Learned estimates of DFT results for possibly hypothetical materials

NiSi(111) (Pnma) on top of Au(111) (Fm-3m), lattice match 2
functional: ML-r2SCAN+rVV10
remark: this method failed a lab check
ideal work of separation: 2.64 J/m²

YSi(001) (Cmcm) on top of K2Se(110) (Fm-3m)
functional: ML-r2SCAN+rVV10
remark: this method failed a lab check
ideal work of separation: 0.69 J/m²

KCl(100) (Fm-3m) on top of Al5C3N(0001) (P63/mmc)
functional: ML-r2SCAN+rVV10
remark: this method failed a lab check
ideal work of separation: 0.28 J/m²

P4/mbm Ta3B2(111) on Pm-3m NbO(100)
functional: ML-r2SCAN+rVV10
remark: this method failed a lab check
ideal work of separation: 4.53 J/m²

BaPdS2(010) (Cmcm) on top of Ir2Si(100) (Pnma), lattice match 2
functional: ML-r2SCAN+rVV10
remark: this method failed a lab check
ideal work of separation: 1.97 J/m²

K2PtS2(011) (Immm) on top of Cu(110) (Fm-3m), lattice match 4
functional: ML-r2SCAN+rVV10
remark: this method failed a lab check
ideal work of separation: 1.05 J/m²

P-62m Pd2Ge(10-10) on Pbcn W2C(010)
functional: ML-r2SCAN+rVV10
remark: this method failed a lab check
ideal work of separation: 3.92 J/m²

BaCu2S2(001) (Pnma) on top of MgMn(111) (Pm-3m)
functional: ML-r2SCAN+rVV10
remark: this method failed a lab check
ideal work of separation: 2.27 J/m²

GaP(110) (F-43m) on top of SrF2(111) (Fm-3m)
functional: ML-r2SCAN+rVV10
remark: this method failed a lab check
ideal work of separation: 0.65 J/m²

V3B4(001) (Immm) on top of Ba3P2O8(0001) (R-3m)
functional: ML-r2SCAN+rVV10
remark: this method failed a lab check
ideal work of separation: 0.68 J/m²

TaBO4(110) (I41/amd) on top of Sr3SiO5(110) (P4/ncc)
functional: ML-r2SCAN+rVV10
remark: this method failed a lab check
ideal work of separation: 1.20 J/m²

Pm-3m FeRh(100) on P-1 HfZrO4(001) [baddeleyite (001)]
functional: ML-r2SCAN+rVV10
remark: this method failed a lab check
ideal work of separation: 1.97 J/m²

SrMg2Bi2(0001) (P-3m1) on top of AgAlSe2(110) (I-42d)
functional: ML-r2SCAN+rVV10
remark: this method failed a lab check
ideal work of separation: 0.70 J/m²

NaF(100) (Fm-3m) on top of AlInAs2(001) (P-4m2) [zincblende (100)]
functional: ML-r2SCAN+rVV10
remark: this method failed a lab check
ideal work of separation: 0.37 J/m²

Si3Ge(210) (P-4m2) [diamond structure (310)] on top of Al2O3(0001) (R-3c), lattice match 2
functional: ML-r2SCAN+rVV10
remark: this method failed a lab check
ideal work of separation: 1.17 J/m²

Ta(110) (Im-3m) on top of Ag3Sn(100) (Pmmn), lattice match 3
functional: ML-r2SCAN+rVV10
remark: this method failed a lab check
ideal work of separation: 3.15 J/m²

Fdd2 Sr3As4(110) on Fm-3m TiN(100)
functional: ML-r2SCAN+rVV10
remark: this method failed a lab check
ideal work of separation: 0.76 J/m²

Pd5B2(100) (C2/c) on top of SiO2(101) (I-42d)
functional: ML-r2SCAN+rVV10
remark: this method failed a lab check
ideal work of separation: 1.97 J/m²

HfTe3(10-1) (P21/m) on top of KLaTe2(0001) (R-3m)
functional: ML-r2SCAN+rVV10
remark: this method failed a lab check
ideal work of separation: 0.26 J/m²

Ni(110) (Fm-3m) on top of Ag3Sn(100) (Pmmn), lattice match 3
functional: ML-r2SCAN+rVV10
remark: this method failed a lab check
ideal work of separation: 3.00 J/m²

Rb3AuO(110) (Pm-3m) on top of AlSb(110) (F-43m)
functional: ML-r2SCAN+rVV10
remark: this method failed a lab check
ideal work of separation: 0.36 J/m²

TiN(100) (Fm-3m) on top of Ca2PI(10-14) (R-3m)
functional: ML-r2SCAN+rVV10
remark: this method failed a lab check
ideal work of separation: 0.68 J/m²

Pm-3m TbHg(100) on Fm-3m TaN(100), fit 2
functional: ML-r2SCAN+rVV10
remark: this method failed a lab check
ideal work of separation: 2.58 J/m²

CuScO2(11-22) (P63/mmc) on top of GaN(110) (F-43m)
functional: ML-r2SCAN+rVV10
remark: this method failed a lab check
ideal work of separation: 1.85 J/m²